According to ML-r2SCAN with HSE06 band edges, ScNi5 on top of AlN(0001) (remark: this method failed a lab check) has a Schottky barrier Φn of 3.15 eV.